Estimates, from a fitted model

# ML-estimated ΔH_f [eV/atom]; ML-estimated Debye θ [kelvins]; ML-estimated melting point T_m [K]; ML-estimated volume per atom [Å³ per atom]
Fe₆CdCo₄As₄O₂₄ = -1.54 450 1347 11.6
Si₂Zn₂ = 0.01 410 777 17.0
Cu2SrN2 = -0.23 360 1310 13.7
SP2 = -0.21 240 666 24
HgK₄Cl₆ = -1.85 160 736 29
NaDyF₄ = -4.00 370 1196 12.8
CeC (Fm3̄m) = -0.48 300 2218 18.7
RuBrO (P21/c) = -0.79 220 1038 18.4